LaPO$_4$ (P2/c) by ML-r2SCAN → electron polaron binding energy E$_p$ 351 meV
CsGaCl$_4$ (P2$_1$2$_1$2$_1$) by ML-r²SCAN+rVV10 and r²SCAN → electron polaron binding energy E$_p$ 78 meV
SrS$_2$ (I4/mmm) by ML-r2SCAN → electron polaron binding energy E$_p$ 54 meV
Ca$_2$SeS (P4/nmm) by ML-r2SCAN → electron polaron binding energy E$_p$ 58 meV
Sr$_2$BeP$_2$ (Cmc2$_1$) by ML-r²SCAN+rVV10 and r²SCAN → electron polaron binding energy E$_p$ 38 meV
Ba2NbN3 (P1) by ML-r2SCAN → electron polaron binding energy E$_p$ 95 meV
LiGaCl$_4$ (P2$_1$2$_1$2$_1$) by ML-r²SCAN+rVV10 and r²SCAN → electron polaron binding energy E$_p$ 105 meV
SrBaZnSb2 (Cmc21) by ML-r²SCAN+rVV10 and r²SCAN → electron polaron binding energy E$_p$ 11 meV
triclinic Ca$_5$(AsO$_4$)$_3$F apatite by ML-r2SCAN → electron polaron binding energy E$_p$ 160 meV
Y$_2$MgO$_4$ (Cmce) by ML-r2SCAN → electron polaron binding energy E$_p$ 189 meV
AcGeSbO6 (P2/c) by ML-r2SCAN → electron polaron binding energy E$_p$ 121 meV
Sr$_2$CaAl$_2$As$_4$ (C2/m) by ML-r²SCAN+rVV10 and r²SCAN → electron polaron binding energy E$_p$ 19 meV
Rb$_2$SeCl$_6$ (Fm$\bar{3}$m) by ML-r²SCAN+rVV10 and r²SCAN → electron polaron binding energy E$_p$ 62 meV
Ba$_2$SrMg$_7$Te$_{10}$ (Amm2) by ML-r2SCAN → electron polaron binding energy E$_p$ 37 meV
NaAlF$_4$ (P2$_1$2$_1$2$_1$) by ML-r²SCAN+rVV10 and r²SCAN → electron polaron binding energy E$_p$ 261 meV
Ba$_4$Cu$_2$O$_7$ (P2$_1$/c) by ML-r2SCAN → electron polaron binding energy E$_p$ 165 meV
Na3Li2Br5O15 (R3m) by ML-r2SCAN → electron polaron binding energy E$_p$ 222 meV
Pr2GdMo2WBr3O12 (P-1, triclinic) by ML-r2SCAN → electron polaron binding energy E$_p$ 236 meV
Al$_2$SbP (P$\bar{4}$m2) by ML-r²SCAN+rVV10 and r²SCAN → electron polaron binding energy E$_p$ 7 meV
RhWO$_4$Cl (P$\bar{1}$) by ML-r2SCAN → electron polaron binding energy E$_p$ 125 meV
MgSe (F$\bar{4}$3m) by ML-r²SCAN+rVV10 and r²SCAN → electron polaron binding energy E$_p$ 29 meV
ScAlSiO5 (C2/c) by ML-r2SCAN → electron polaron binding energy E$_p$ 375 meV
BaHf(AlO3)2 (Cmmm) by ML-r2SCAN → electron polaron binding energy E$_p$ 176 meV
LiBeSb (P4/nmm) by ML-r2SCAN → electron polaron binding energy E$_p$ 14 meV
Sr$_2$Bi$_2$Se$_2$S$_3$ (C2/m) by ML-r2SCAN → electron polaron binding energy E$_p$ 33 meV
PO$_2$ (Pnma) by ML-r²SCAN+rVV10 and r²SCAN → electron polaron binding energy E$_p$ 241 meV
Y$_2$TeS$_2$ (Immm) by ML-r²SCAN+rVV10 and r²SCAN → electron polaron binding energy E$_p$ 43 meV
Na$_2$LiBiBr$_6$ (P1) by ML-r²SCAN+rVV10 and r²SCAN → electron polaron binding energy E$_p$ 110 meV
Sr$_{12}$Ga$_4$As$_9$N$_3$ (P2$_1$/c) by ML-r2SCAN → electron polaron binding energy E$_p$ 30 meV
SrMgPF (P4/nmm) by ML-r2SCAN → electron polaron binding energy E$_p$ 63 meV
SrZnTa2O7 (P21/c) by ML-r2SCAN → electron polaron binding energy E$_p$ 230 meV
ZnBeS2 (Pna21) by ML-r2SCAN → electron polaron binding energy E$_p$ 41 meV